1. amorphous Al0.45La0.39Si0.16O1.58: ML-r2SCAN (remark: a learned potential made the glass) estimated gap with tail states 4.27 eV
2. Rb3Mg2MnBr9 [P21], interstitial Br: ML-DD-RSH-CAM (remark: further charges may be stable) acceptor level (-/0) above Ev 2.45 eV
3. S3 Sc2 [Ia-3, cubic]: ML-r2SCAN αV/3 at 300 K 9.1 10⁻⁶/K
4. Mg7TiGa7Cu9Ir7Pt2 [F-43m]: ML-r2SCAN free-carrier plasma frequency 3.92 eV
5. As1 Fe3 Ga1 Ta2 [R3m, rhombohedral]: ML-r2SCAN modulus of rigidity 122 GPa
6. KNa4Ga7Se4S9 [P21/m]: ML-r2SCAN bulk modulus K 27.9 GPa
7. Ru(11-20)–single-layer ZrS3 interface: ML-r²SCAN+rVV10 unrelaxed work of separation W_sep 5.13 J m-2
8. Se2 Sn1 (111) [Fd-3m, cubic]: ML-r2SCAN ionisation energy 5.65 eV
9. Bi6 Co1 Rh1 [C2/m, monoclinic]: ML-r²SCAN+rVV10 ΔEf -0.03 eV per atom
10. amorphous SiO2/HfO2 with an oxide layer of 50% Ba and 50% Eu: ML-r2SCAN (remark: a learned potential made the glass; this method failed a lab check; the HfO2 is largely crystalline) threshold voltage shift -0.968 V
11. amorphous ScAlTiOxNy (Sc:Al:Ti = 50:46:4, O:N = 90:10): ML-r2SCAN (remark: a learned potential made the glass) E_form -3.14 eV per atom
12. Pb2HfTiO6 [I4mm], Pb migration by the vacancy mechanism, charge: 2, path: the easiest: ML-r²SCAN on a learned potential's paths barrier height for migration 2.77 eV
13. film of V(110) on rutile-type SiO2(110): ML-r²SCAN+rVV10 (remark: this method failed a lab check) interfacial work of separation 2.18 J m-2
14. O4 Th1 Zr1 [I4_1/amd, tetragonal]: ML-r²SCANh ΔEf -3.91 eV per atom
15. amorphous Sb30S70: ML-HSE06 (remark: a learned potential made the glass) estimated energy gap excluding band tails 1.93 eV
16. Cd1 Mg3 O8 [R-3, rhombohedral]: ML-HSEsol (remark: without LO-TO splitting) highest Γ-point phonon frequency 940 cm⁻¹
17. amorphous Sn36H34Ti30 at 1.903 g/cm³: ML-r²SCAN+rVV10 (remark: a learned potential made the glass) elastic modulus (E) 69 GPa
18. Bi8 Rb2 Te13 (20-1) [C2/m, monoclinic]: ML-r2SCAN surface formation energy 0.19 J m-2
19. Be1 N2 Si1 [I-42d, tetragonal], tellurium in an interstitial position: an ML model of the study of a defect (r²SCAN, against HSE06's band edges) (remark: further charges may be stable) E_form (mid-gap Fermi level, growth conditions favoring the defect) 8.67 eV
20. CaIn2Se4 [Cccm]: ML-PBEsol+U high-frequency dielectric constant 7.17
21. Rb6Mn3Cl14 [P3]: ML-r²SCAN+U estimated band gap 0.49 eV
22. C14 Hf15 Pb6 Ti10 [C2/m, monoclinic]: ML-r2SCAN bulk modulus K 132 GPa
23. LaScO3/Ba0.5Sr0.5HfO3 on BiGa0.75In0.25O3(001): an ML model of a dielectric-dependent hybrid+SOC (remark: this method failed a lab check) valence-band edge of LaScO3 above that of Ba0.5Sr0.5HfO3 0.50 eV
24. Tl(0001) on NbO(110) (niobium monoxide structure): ML-r²SCAN+rVV10 (remark: this method failed a lab check) interfacial work of separation 1.67 J m-2